- Al0.125Ga0.875As0.6875Sb0.3125/InP on GaAs(001): ML-HSE06 + SOC (remark: this method failed a lab check) barrier height for electrons going from Al<sub>0.125</sub>Ga<sub>0.875</sub>As<sub>0.6875</sub>Sb<sub>0.3125</sub> to InP -0.32 eV
- Si0.9375Ge0.0625/Si0.46875Ge0.46875Sn0.0625 on GaAs(001): ML-HSE06 + SOC (remark: this method failed a lab check) barrier height for electrons going from Si<sub>0.9375</sub>Ge<sub>0.0625</sub> to Si<sub>0.46875</sub>Ge<sub>0.46875</sub>Sn<sub>0.0625</sub> 0.50 eV
- interface of InAs with In<sub>0.75</sub>Al<sub>0.25</sub>As<sub>0.5</sub>P<sub>0.5</sub>, strained to InAs (110): ML-HSE06 + SOC (remark: this method failed a lab check) barrier height for electrons going from InAs to In<sub>0.75</sub>Al<sub>0.25</sub>As<sub>0.5</sub>P<sub>0.5</sub> 0.36 eV
- GaAs/Al0.75Ga0.25As0.75Sb0.25 on GaAs(001): ML-HSE06 + SOC (remark: this method failed a lab check) barrier height for electrons going from GaAs to Al<sub>0.75</sub>Ga<sub>0.25</sub>As<sub>0.75</sub>Sb<sub>0.25</sub> 0.15 eV
- GaAs0.5P0.5/Al0.25Ga0.75As0.5625Sb0.4375 on GaAs(110): ML-HSE06 + SOC (remark: this method failed a lab check) barrier height for electrons going from GaAs<sub>0.5</sub>P<sub>0.5</sub> to Al<sub>0.25</sub>Ga<sub>0.75</sub>As<sub>0.5625</sub>Sb<sub>0.4375</sub> -0.02 eV
- CdS0.0625Se0.9375/MgSe0.75Te0.25 on InP(110): ML-HSE06 + SOC (remark: this method failed a lab check) barrier height for electrons going from CdS<sub>0.0625</sub>Se<sub>0.9375</sub> to MgSe<sub>0.75</sub>Te<sub>0.25</sub> 1.29 eV
- interface of In<sub>0.625</sub>Al<sub>0.375</sub>As<sub>0.875</sub>P<sub>0.125</sub> with GaAs, strained to InP (001): ML-HSE06 + SOC (remark: this method failed a lab check) barrier height for electrons going from In<sub>0.625</sub>Al<sub>0.375</sub>As<sub>0.875</sub>P<sub>0.125</sub> to GaAs -0.17 eV
- interface of AlSb with In<sub>x</sub>Al<sub>1−x</sub>Sb (x = 0.25), strained to AlAs<sub>0.0625</sub>Sb<sub>0.9375</sub> (110): ML-HSE06 + SOC (remark: this method failed a lab check) barrier height for electrons going from AlSb to In<sub>0.25</sub>Al<sub>0.75</sub>Sb -0.05 eV